These calculated values have been blurred a little, so none is exact

Calculations on a vacancy of Si next to interstitial O in β-Si3N4 (P63/m) with approximate HSE06 (remark: the host may rearrange around v_Si–O_i(-5); v_Si–O_i(-5) may not be converged; the host may rearrange around v_Si–O_i(-6); v_Si–O_i(-6) may not be converged; v_Si–O_i can rearrange into a lower defect) yield a (-5/-6) transition level above the valence band of 4.14 eV. Calculations on C on O's site next to Fe on Ga's site in beta-Ga2O3 (C2/m) with approximate HSE06 yield a binding energy E$_b$ (energy cost of separating the pair) for ($\mathrm{C_{O}}$–$\mathrm{Fe_{Ga}}$)[0] formed from $\mathrm{C_{O}}$[0] + $\mathrm{Fe_{Ga}}$[0] of -0.4 eV. Calculations on $\mathrm{Mo_{i}}$ diffusion in fluorite-type CaF$_2$ (charge state +2) with approximate r2SCAN (remark: r2SCAN's barrier changed by -0.50 eV from the smaller supercell to the larger, so it may not be converged in the cell's size; The program warned of excitonic_instability at the lowest form or on the highest hop, so an electronic state may not be the lowest; At the highest saddle the closed shell isn't the lowest electronic state; If the spin changes on the way, to 2 unpaired electrons, the barrier in r2SCAN in the smaller cell could be as low as 3.77 eV; If the spin changes on the way, to 4 unpaired electrons, the barrier in r2SCAN could be as low as 2.74 eV; If the spin changes on the way, to 4 unpaired electrons, the barrier in HSE06 could be as low as 2.74 eV) yield an energy barrier for three-dimensional migration of 4 eV. With approximate HSE06, we obtain for Zr on Al's site next to a vacancy of Al in wurtzite AlN (P63mc) a (+1/0) donor level above the valence band of 1.02 eV. With approximate HSE06, we obtain for an arsenic–phosphorus defect pair (AsN–PN) in alpha-GaN a (+2/+1) double donor level above the valence band of 1.06 eV. With approximate HSE06, we obtain for Sn migration by the interstitial mechanism in Ge (Fd-3m) (diamond-cubic, charge 0) (remark: The lowest form's or the saddle's largest moves, in the smaller cell and then in HSE06, add up to over 0.8 Å, so HSE06's value is less sure) an energy barrier for three-dimensional migration of 1.17 eV. Calculations on Se on P's site next to Si on In's site in zinc-blende InP (F-43m) with approximate HSE06 yield a binding energy E$_b$ (energy cost of separating the pair) for neutral defects of -0.62 eV. Calculations on Sc on Hf's site next to Ti on Hf's site in HfO2 (Pca21) with approximate HSE06 yield a binding energy E$_b$ (energy cost of separating the pair) for ($\mathrm{Sc_{Hf}}$–$\mathrm{Ti_{Hf}}$)[-3] formed from $\mathrm{Sc_{Hf}}$[-1] + $\mathrm{Ti_{Hf}}$[-2] of -0.5 eV. With approximate r2SCAN, we obtain for $\mathrm{F_{i}}$ diffusion in bcc Mo an energy barrier for three-dimensional migration of 0.14 eV. With approximate HSE06, we obtain for a fluorine–vacancy defect pair (FO–VO) in C-type Y$_2$O$_3$ a binding energy E$_b$ (energy cost of separating the pair) for ($\mathrm{F_{O}}$–$\mathrm{V_{O}}$)[0] formed from $\mathrm{F_{O}}$[0] + $\mathrm{V_{O}}$[0] of -0.03 eV. Calculations on F migration by the vacancy mechanism in Al2O3 (R-3c) (corundum, on O's site, paired with a vacancy of O, charge +1) with approximate HSE06 (remark: At the highest saddle the closed shell isn't the lowest electronic state) yield an energy barrier for three-dimensional migration of 4.91 eV. Calculations on a silicon–vacancy defect pair (SiGa–VGa) in zinc-blende GaAs (F-43m, No. 216) with approximate HSE06 (remark: v_Ga can rearrange into a lower defect) yield a binding energy E$_b$ (energy cost of separating the pair) for ($\mathrm{Si_{Ga}}$–$\mathrm{V_{Ga}}$)[0] formed from $\mathrm{Si_{Ga}}$[+1] + $\mathrm{V_{Ga}}$[-1] of 0.37 eV. With approximate HSE06, we obtain for a sulfur–zinc divacancy (VS–VZn) in zinc-blende ZnS a (0/-2) transition level below the conduction band of 1.21 eV. With approximate HSE06, we obtain for Cl on S's site next to a vacancy of Mo in 2H-MoS2 (P63/mmc) a binding energy E$_b$ (energy cost of separating the pair) for ($\mathrm{Cl_{S}}$–$\mathrm{V_{Mo}}$)[-2] formed from $\mathrm{Cl_{S}}$[0] + $\mathrm{V_{Mo}}$[-2] of 1.57 eV. Calculations on a boron–phosphorus defect pair (BC–PSi) in 4H-SiC with approximate HSE06 yield a binding energy E$_b$ (energy cost of separating the pair) for ($\mathrm{B_{C}}$–$\mathrm{P_{Si}}$)[0] formed from $\mathrm{B_{C}}$[-1] + $\mathrm{P_{Si}}$[+1] of 1.31 eV. Calculations on an oxygen–titanium divacancy (VO–VTi) in rutile (TiO$_2$) with approximate HSE06 (remark: sensitive to the host's soft mode; the host may rearrange around v_O–v_Ti(+1); the host may rearrange around v_Ti(-1)) yield a binding energy E$_b$ (energy cost of separating the pair) for ($\mathrm{V_{O}}$–$\mathrm{V_{Ti}}$)[+1] formed from $\mathrm{V_{O}}$[+2] + $\mathrm{V_{Ti}}$[-1] of 1.78 eV. Calculations on a magnesium–sulfur defect pair (MgB–SN) in c-BN with approximate HSE06 yield a binding energy E$_b$ (energy cost of separating the pair) for neutral defects of 5.15 eV. With approximate HSE06, we obtain for La on Zr's site next to Sc on Hf's site in HfZrO4 (Pc) (an ordered alloy) (remark: the host may rearrange around La_Zr–Sc_Hf(+1)) a (+1/0) donor level above the valence band of 0.45 eV. With approximate HSE06, we obtain for N on O's site next to N on O's site in HfSiO4 (I41/amd) a binding energy E$_b$ (energy cost of separating the pair) for ($\mathrm{N_{O}}$–$\mathrm{N_{O}}$)[+2] formed from $\mathrm{N_{O}}$[+1] + $\mathrm{N_{O}}$[+1] of 3.75 eV. Calculations on an aluminum–silicon defect pair (AlZr–SiZr) in monoclinic ZrO$_2$ with approximate HSE06 (remark: the host may rearrange around Al_Zr–Si_Zr(+2); the host may rearrange around Al_Zr(+1)) yield a binding energy E$_b$ (energy cost of separating the pair) for Fermi level at the host's own trapped hole's level of 0.77 eV. With approximate HSE06, we obtain for a fluorine–nitrogen defect pair (FO–NO) in alpha-quartz SiO$_2$ (remark: F_O–N_O(+1) has rearranged away from the named sites; F_O–N_O(0) has rearranged away from the named sites) a (+1/0) donor level above the valence band of 1.19 eV. Calculations on vacancy-assisted diffusion of substitutional chlorine on oxygen sites in tetragonal TiSrO$_3$ (charge state +3) with approximate r2SCAN (remark: The guest and the vacancy have formal charges of one sign, so they may repel, and be kept together only by the definition) yield an energy barrier for three-dimensional migration of 0.04 eV. With approximate HSE06, we obtain for Ti migration by the vacancy mechanism in MgO (Fm-3m) (rock-salt, on Mg's site, paired with a vacancy of Mg, charge 0) an energy barrier for three-dimensional migration of 3.26 eV. With approximate HSE06, we obtain for a zirconium–hydrogen defect pair ($\mathrm{Zr_{Sc}}$–$\mathrm{H_{i}}$) in bixbyite Sc$_2$O$_3$ a (+2/0) transition level below the conduction band of 2.47 eV.